{"formula": "Y4PdGa3", "sg": "Pmm2", "case": "(010) surface", "xc": "ML-r2SCAN", "workfunction [eV]": 3.1}